Machine-learning estimates, not calculations

At the estimated r2SCAN+rVV10 level, Rb2S(110) [Fm-3m] on top of La2Hf2O7(110) [Fd-3m] shows a work per unit area to separate the interface into two free surfaces of 0.64 J/m2.

At the estimated r2SCAN+rVV10 level, TiPtGe(100) [F-43m] on top of PtAs2(100) [Pa-3] shows a work per unit area to separate the interface into two free surfaces of 2.49 J/m2.

At the estimated r2SCAN+rVV10 level, HfTe3(001) [P2_1/m] on top of Tm(10-11) [P6_3/mmc] shows a work per unit area to separate the interface into two free surfaces of 2.3 J/m2.

According to estimated r2SCAN+rVV10, SnSe(010) [Cmcm] on top of HoNiSb(110) [F-43m] has a work per unit area to separate the interface into two free surfaces of 1.11 J/m2.

According to estimated r2SCAN+rVV10, Y(0001) on V-ended VB2(0001) (aluminium diboride structure) (remark: this method has passed no lab check, and failed one on pairs that react) has a reversible work per unit area to separate the interface into two free surfaces of 3.28 J/m2.

According to estimated r2SCAN+rVV10, P4/mmm MnPt(101) on Pnma LaGaO3(110) (remark: this method failed a lab check: work of separation) has a work per unit area to separate the interface into two free surfaces of 1.33 J/m2.

According to estimated r2SCAN+rVV10, ScS(100) [Fm-3m] on top of Mo2N(001) [I4_1/amd] has a work per unit area to separate the interface into two free surfaces of 1.89 J/m2.

At the estimated r2SCAN+rVV10 level, Pd7Se4(110) [P2_12_12] on top of HgIn(10-14) [R-3m] shows a work per unit area to separate the interface into two free surfaces of 1.98 J/m2.

At the estimated r2SCAN+rVV10 level, Cr2AlC(0001) [P6_3/mmc] on top of K2Pt(111) [Fm-3m] (remark: this method failed a lab check: work of separation) shows a work per unit area to separate the interface into two free surfaces of 0.82 J/m2.

At the estimated r2SCAN+rVV10 level, TmIn3(110) [Pm-3m] on top of NaI(110) [Fm-3m] (remark: this method failed a lab check: work of separation) shows a work per unit area to separate the interface into two free surfaces of 0.82 J/m2.

According to estimated r2SCAN+rVV10, Ni(111) on B-ended MoB2(0001) (rhombohedral MoB2 structure) (remark: this method has passed no lab check, and failed one on pairs that react) has a reversible work per unit area to separate the interface into two free surfaces of 4.54 J/m2.

According to estimated r2SCAN+rVV10, Ni3Ge(100) [Pm-3m] on top of TiB(001) [Pnma] has a work per unit area to separate the interface into two free surfaces of 5.36 J/m2.